Neural-network predictions (not first-principles results)

With ML-r²SCAN+U and HSE06, we obtain for Ni3Ti3Sr2Ba2O13 (space group P-1, triclinic) a static dielectric constant of 27.